Estimated by a model fitted to DFT

ZnS (110) (F-43m) on a Na2S5 (001) (Pnma) substrate by ML-estimated r2SCAN+rVV10 -> work of separation 0.5 J/m²
NiSi2 (111) (Fm-3m) on a Ga2Se3 (010) (Cc) substrate by ML-estimated r2SCAN+rVV10 (remark: this method failed a lab check: work of separation) -> work of separation 0.8 J/m²
I4/mmm Pt2Si(101) on P-3m1 Ni2In3(10-10) by ML-estimated r2SCAN+rVV10 -> work of separation 2.6 J/m²
SnS2 (0001) (P-3m1) on a PbTe (110) (Fm-3m) substrate by ML-estimated r2SCAN+rVV10 -> work of separation 0.4 J/m²
TaB2 (10-12) (P6/mmm) on a TiSi2 (111) (Fddd) substrate by ML-estimated r2SCAN+rVV10 -> work of separation 3.1 J/m²
Tc (10-10) (P63/mmc) on a Cr3C2 (001) (Pnma) substrate by ML-estimated r2SCAN+rVV10 -> work of separation 5.4 J/m²
Cr (111) (Im-3m) on a ScB2 (11-20) (P6/mmm) substrate by ML-estimated r2SCAN+rVV10 -> work of separation 4.1 J/m²
VB2 (10-12) (P6/mmm) on a Cs2O (0001) (R-3m) substrate by ML-estimated r2SCAN+rVV10 (remark: this method failed a lab check: work of separation) -> work of separation 0.7 J/m²